Estimated by a model fitted to DFT

compound, symmetry, case, method, result
Y2O3, -, "interstitial N atoms with charge +1, bixbyite", estimated r2SCAN, hopping barrier for long-range diffusion 1.74 eV
bixbyite Sc2O3, -, "interstitial Cd, q = 0", ML-HSE06, migration barrier 0.96 eV
ZnSe, -, "+2 state of S on the Se site paired with a Se vacancy, zinc-blende", ML-estimated r2SCAN, rate-limiting migration barrier 1.57 eV
3C-SiC, -, C-site Sn with an adjacent C vacancy carrying total charge -2, ML-estimated r2SCAN, migration barrier 5 eV
ZnTe, -, "Cu_int with charge +2, zinc-blende", ML-predicted r2SCAN, migration barrier 0.41 eV
"Hf0.5Zr0.5O2 in hafnia's polar orthorhombic form, with Hf and Zr in alternate (001) planes", -, 0 state of Ta interstitial, ML-estimated HSE06, migration barrier 1.97 eV
Cu2O, Pn-3m, "interstitial K atom carrying total charge +1, cuprite", ML-estimated HSE06, migration barrier 0.23 eV
SiO2, P3221, "interstitial Cu in charge state -1, α-quartz", ML-estimated r2SCAN, migration barrier 0.21 eV
Ge, Fd-3m, "interstitial Br atom, q = +3, diamond-cubic", ML-r2SCAN, migration enthalpy 1.75 eV
InP, F-43m, "interstitial Ti atom [0], zinc-blende", surrogate HSE06, kinetic barrier to long-range diffusion 1.18 eV
monoclinic HfO2, -, W in interstitial configuration carrying total charge +1, ML-estimated r2SCAN, hopping barrier for long-range diffusion 2.97 eV
bulk 2H-WSe2, -, +2 state of mobile interstitial Ta, ML-estimated HSE06, activation energy for migration 1.81 eV